Learned estimates of DFT results for known or invented materials (not first-principles results):

Q: What does ML-r²SCAN give for Bi2Cu2O4Te2Th(001) surface (space group I4/mmm, No. 139)?
A: The specific surface energy is 0.4 J/m².

Task: estimate the ML-r2SCAN+rVV10 with HSE06 band edges result for arsenic-site carbon in AsS3Sc (space group Pnma, No. 62) (under the most favorable growth conditions for the defect) (remark: further charges may be stable).
Answer: ΔH_f (E_F = E_VBM + E_g/2) 2.0 eV

Q: What does ML-r2SCAN+rVV10 give for Na3VSe4 (space group I-42m) (temperature: 300)?
A: The isotopically pure average lattice thermal conductivity at 300 K (r2SCAN, BTE) is 0.5 W/(m K).

Q: What does ML-r²SCAN give for Li3Er2(BO3)3 (space group P21/c)?
A: The compression modulus is 110 GPa.

Task: estimate the ML-r²SCAN result for a (100)-oriented surface of Ga2Mo3O12 (gallium molybdenum oxide) (space group Pbcn, No. 60) (from the bulk band edges).
Answer: ionization potential 8.9 eV

Task: estimate the ML model of a dielectric-dependent hybrid + SOC result for the NaSbO3/KxAg1−xTaO3 (x = 0.5) interface, (001) orientation, at the in-plane lattice constant of PbTiO3 (remark: this method failed a lab check).
Answer: valence band offset E_v(NaSbO3) − E_v(K0.5Ag0.5TaO3) -0.9 eV

Task: estimate the ML-r2SCAN+D4 result for Cl2MoO2 (space group Cc, No. 9).
Answer: compression modulus 18 GPa

Q: What does ML-r2SCAN+rVV10 with HSE06 band edges give for SnSe(100) (Pnma) with a hexagonal CdS(11-20) overlayer?
A: The valence band offset E_v(CdS) − E_v(SnSe) is -1.4 eV.

Task: estimate the ML-r2SCAN with HSE06 band edges result for phosphorus-site carbon in SrIn2P2 (strontium indium phosphide) (space group P63/mmc, No. 194) (under the most favorable growth conditions for the defect) (remark: further charges may be stable).
Answer: ΔH_f (E_F = E_VBM + E_g/2) 1.9 eV

Task: estimate the ML-r2SCAN0 result for Li6WO6 (lithium tungsten oxide) (space group R-3, No. 148).
Answer: static k value 13

Task: estimate the ML-r²SCAN result for HfNb3In2C2 (hafnium niobium indium carbide) (space group P-31m, No. 162).
Answer: bare plasma frequency ω_pl 3.4 eV

Task: estimate the ML-HSE06 result for Ba6CrGe2O4 (space group R-3, No. 148).
Answer: estimated band gap 0.4 eV

Q: What does ML-r2SCAN+rVV10 give for Rh(001) on top of TaN(110) (rock salt type) (remark: this method failed a lab check)?
A: The W_sep is 5.0 J/m².

Task: estimate the ML-r2SCAN with HSE06 band edges result for Y on an AlN(0001) substrate (remark: this method failed a lab check).
Answer: electron injection barrier 2.1 eV

Q: What does ML-r2SCAN+U give for Li4BiNiO6 (lithium bismuth nickel oxide) (space group C2, No. 5) (T = 300 K)?
A: The lattice thermal conductivity κ_pure of isotopically pure material is 3 W/(m K).

Q: What does ML-r2SCAN+rVV10 give for amorphous Al41B25Ti19Si15 oxide (remark: a learned potential made the glass)?
A: The tensile modulus is 92 GPa.

Q: What does ML-r²SCAN give for Pt6Rh6Sb3Sn (space group Pmmm, No. 47)?
A: The rigidity modulus is 64 GPa.

Q: What does ML-r²SCAN give for Ca2ZrO4 (space group I4/mmm)?
A: The orientation-averaged linear expansion coefficient α(300 K) is 12 ppm/K.

Task: estimate the ML-r2SCAN+U result for Be15Nb2O42V4W6(001) surface (space group P-1, No. 2) (from the bulk band edges).
Answer: ionization potential 4.4 eV

Task: estimate the ML-r²SCAN result for Ge6Mg2N3Pt3Zn (space group P4mm, No. 99).
Answer: bare plasma frequency ω_pl 3.7 eV

Q: What does ML-r2SCAN with HSE06 band edges give for a manganese-on-cadmium antisite in Mn2CdSnS4 (manganese cadmium tin sulfide) (space group Pmn21, No. 31) (remark: further charges may be stable)?
A: The ε(0/-1) − E_v is 2.0 eV.

Task: estimate the ML-r2SCAN with HSE06's shift result for amorphous Ti87P13 oxide (remark: a learned potential made the glass; this method failed a lab check).
Answer: estimated optical gap E_opt from Tauc extrapolation 4.1 eV

Task: estimate the ML-r2SCAN+rVV10 with HSE06 band edges result for Zr3GeO8(001) with a Sb2Te3(0001) overlayer.
Answer: valence band offset E_v(Sb2Te3) − E_v(Zr3GeO8) 3.8 eV

Q: What does ML-r2SCAN+rVV10 give for BeCd7S8 (beryllium cadmium sulfide) (space group F-43m, No. 216)?
A: The orientation-averaged linear expansion coefficient α(300 K) is 4 ppm/K.